Estimates for ideal, clean interfaces

surrogate r2SCAN+rVV10 run on cerium (001)/zircon-type hafnium silicate (100) stack (remark: this method failed a lab check: a work of adhesion's change between two substrates) finished: work of separation W_sep = 1.5 J m⁻²
surrogate r2SCAN+rVV10 run on Pm-3m HfRu(110) on C2/m Sr2Ru3O10(10-1) finished: work of separation W_sep = 4.8 J m⁻²
surrogate r2SCAN+rVV10 run on I4/mmm Mn2Au(001) on Cmcm InI(111) (remark: this method failed a lab check: work of separation) finished: work of separation W_sep = 1.3 J m⁻²
surrogate r2SCAN+rVV10 run on Pm-3n trivanadium silicide (111)/C2/m niobium ditelluride (20-1) interface finished: work of separation W_sep = 2.4 J m⁻²
surrogate r2SCAN+rVV10 run on titanium (0001)/lithiophosphate-type lithium phosphate (110) stack (remark: this method failed a lab check: a work of adhesion's change between two substrates) finished: work of separation W_sep = 1 J m⁻²
surrogate r2SCAN+rVV10 run on Fm-3m thorium mononitride (111)/I-42d silver aluminum telluride (101) interface (remark: this method failed a lab check: work of separation) finished: work of separation W_sep = 1.9 J m⁻²
surrogate r2SCAN+rVV10 run on Pm-3m TbMg (111)/P-3m1 ThCu2P2 (0001) interface (remark: this method failed a lab check: work of separation) finished: work of separation W_sep = 2.2 J m⁻²
surrogate r2SCAN+rVV10 run on P63/mmc zirconium (0001)/P63mc gallium nitride (0001)A interface (remark: this method failed a lab check: work of separation) finished: work of separation W_sep = 4.4 J m⁻²
surrogate r2SCAN+rVV10 run on P-3m1 SrZn2P2(0001) on Fm-3m K2PdCl6(111) finished: work of separation W_sep = 0.8 J m⁻²
surrogate r2SCAN+rVV10 run on I4/mmm Rb2HgO2 (001)/P-4m2 InGaAs2 (001) [zincblende (100)] interface finished: work of separation W_sep = 0.6 J m⁻²
surrogate r2SCAN+rVV10 run on P42/mnm tantalum dioxide (100)/P312 SrGeTeO6 (11-22) interface (remark: this method failed a lab check: work of separation) finished: work of separation W_sep = 2 J m⁻²
surrogate r2SCAN+rVV10 run on P63/mmc BN(0001) on P3121 BeF2(01-11) finished: work of separation W_sep = 0.3 J m⁻²
surrogate r2SCAN+rVV10 run on Pm-3m TmTl (100)/R-3m cuprous chromite (1-102) interface (remark: this method failed a lab check: work of separation) finished: work of separation W_sep = 2.5 J m⁻²
surrogate r2SCAN+rVV10 run on Fd-3m MgCu2(100) on Fm-3m LaSe(100) finished: work of separation W_sep = 1.4 J m⁻²
surrogate r2SCAN+rVV10 run on I222 Ag2BaSnSe4 (001)/F-43m titanium nickel tin (110) interface finished: work of separation W_sep = 1.8 J m⁻²
surrogate r2SCAN+rVV10 run on Pn-3m Cu2O(110) on P4/nmm LaOF(100) finished: work of separation W_sep = 1.8 J m⁻²
surrogate r2SCAN+rVV10 run on I4/mcm pentamolybdenum trisilicide (101)/Pnma sodium magnesium fluoride (001) interface (remark: this method failed a lab check: work of separation) finished: work of separation W_sep = 0.8 J m⁻²
surrogate r2SCAN+rVV10 run on P-3m1 hafnium ditelluride (0001)/P21/c NdCuS2 (001) interface (remark: this method failed a lab check: work of separation) finished: work of separation W_sep = 0.3 J m⁻²
surrogate r2SCAN+rVV10 run on Pm-3m LaZn (111)/R-3m RbLuS2 (0001) interface (remark: this method failed a lab check: work of separation) finished: work of separation W_sep = 0.2 J m⁻²
surrogate r2SCAN+rVV10 run on P-6m2 indium monoselenide (0001)/R3m zirconium dichloride (0001) interface finished: work of separation W_sep = 0.2 J m⁻²
surrogate r2SCAN+rVV10 run on Fd-3m bismuth ruthenate (111)/P63/mmc Zr2N2S (0001) interface (remark: this method failed a lab check: work of separation) finished: work of separation W_sep = 2.4 J m⁻²
surrogate r2SCAN+rVV10 run on Fm-3m protactinium nitride (111)/Fm-3m aluminum (111) interface finished: work of separation W_sep = 3 J m⁻²
surrogate r2SCAN+rVV10 run on P21/m Pt6Si5(001) on P-3m1 La2O3(0001) (remark: this method failed a lab check: work of separation) finished: work of separation W_sep = 1.6 J m⁻²
surrogate r2SCAN+rVV10 run on Cmcm Hf3AlN (001)/Fm-3m lanthanum dihydride (110) interface finished: work of separation W_sep = 1.9 J m⁻²